Machine-learning estimates for real and hypothetical materials (not first-principles results)

formula; method; remark; electron barrier from the first layer into the second [eV]
Al0.5Ga0.5As0.5Sb0.5–In0.6875Al0.0625Ga0.25P heterointerface, coherently strained to (001)-oriented InAs; ML-HSE06+SOC; this method failed a lab check; -0.44
InAs–In0.25Ga0.75As0.75Sb0.25 heterointerface, coherently strained to (001)-oriented InAs; ML-HSE06+SOC; this method failed a lab check; 0.20
ZnMgSe (Zn content 81.25%)–In0.1875Al0.625Ga0.1875As heterointerface, coherently strained to (001)-oriented ZnSe; ML-HSE06+SOC; this method failed a lab check; 0.24
InGaAs (In content 43.75%)–InAlP (In content 62.5%) heterointerface, coherently strained to (001)-oriented GaAs; ML-HSE06+SOC; this method failed a lab check; 0.64
SiGe (Ge content 25%)–CdS heterointerface, coherently strained to (001)-oriented InP; ML-HSE06+SOC; this method failed a lab check; 0.02
In0.8125Ga0.1875As/In0.625Al0.3125Ga0.0625As on AlAs0.75Sb0.25(001); ML-HSE06+SOC; this method failed a lab check; 0.40
In0.125Ga0.875As0.125Sb0.875/In0.5Ga0.5P0.5Sb0.5 on InAs0.9375Sb0.0625(001); ML-HSE06+SOC; this method failed a lab check; -0.06
In0.125Al0.375Ga0.5N–AlGaN (Al content 12.5%) heterointerface, coherently strained to (0001)-oriented AlN; ML-HSE06+SOC; this method failed a lab check; 0.16